## glassy Si₀.₉₂Ti₀.₀₅Sc₀.₀₃OxNy (N/(N+O) = 0.12)
ML-r2SCAN results
remark: a learned potential made the glass
E_form: -2.7 eV per atom

## La3Mg7Pt4 (C2/m)
ML-r2SCAN, quasi-harmonic to first order results
average linear CTE at 300 K (r2SCAN): 14 ×10⁻⁶ K⁻¹

## Hf₈Pd₃Cu(101) surface (P4/mmm)
ML-r2SCAN results
surface energy: 2.1 J m-2

## orthorhombic perovskite KNbO₃(010)/tetragonal TlInSe₂(110) interface
ML-r2SCAN+rVV10 results
remark: this method failed a lab check
work of separation (WoS): 0.3 J m-2

## rhombohedral ScCl₃(0001) covered by orthorhombic BaCO₃(100)
ML-r2SCAN+rVV10 with HSE06 band edges results
valence-band offset (film minus the substrate): 2.1 eV

## Nb₂Ni₃Al₉ (C2/c)
ML-r2SCAN results
estimated electronic band gap: 0.0 eV

## Nb8Ga3N4 (P-6m2)
ML-PBEsol results
formation energy: -0.9 eV per atom

## ThBe2 (P6/mmm), (10-11) surface
ML-RPBE results
RPBE adsorption energy of OOH: 1.9 eV

## Fr₃LuF₆ (I4/m), fluorine vacancy defect
ML-HSE06 results
remark: further charges may be stable
E(+1/0) - E_VBM: 5.9 eV

## hexagonal Ru(10-10)/orthorhombic Sr₃Sn₂O₇(100) interface
ML-r2SCAN+rVV10 with HSE06 band edges results
remark: this method failed a lab check
n-type Schottky barrier height: 0.3 eV

## Si₀.₆₈₇₅Ge₀.₁₈₇₅Sn₀.₁₂₅/In₀.₇₅Al₀.₂₅As₀.₀₆₂₅P₀.₉₃₇₅ heterojunction on a (001) Si substrate
ML-HSE06+SOC results
remark: this method failed a lab check
valence-band offset (first layer minus the second layer): 0.6 eV

## Nb₅Al₄ (P6₃/mcm), Al–Nb exchange defect, charge: 0
ML-r2SCAN results
swap energy ΔE_swap for two nearby atoms: 1.4 eV

## cubic BaSe(100) covered by cubic Li₂Te(111)
ML-r2SCAN+rVV10 with HSE06 band edges results
valence-band offset (film minus the substrate): 0.4 eV

## Ga₀.₈₇₅Al₀.₁₂₅As/GaSb heterojunction on a (110) InAs₀.₆₈₇₅P₀.₃₁₂₅ substrate
ML-HSE06+SOC results
remark: this method failed a lab check
valence-band offset (first layer minus the second layer): -0.6 eV

## cubic NaCl(110)/hexagonal Sr₃GaN₃(0001) interface
ML-r2SCAN+rVV10 results
remark: this method failed a lab check
work of separation (WoS): 0.6 J m-2

## CsRb2BP2 (C2/c), Ba on Rb's site
ML-HSE06 results
remark: further charges may be stable
E(+1/0) - E_VBM: 2.2 eV